These calculated values have been blurred a little, so none is exact

We ran approximate r2SCAN on the Nb_Hf–V_Hf complex with charge -3 in monoclinic HfO2 and found that its activation energy for migration (along [0 0 1]) is 3.15 eV.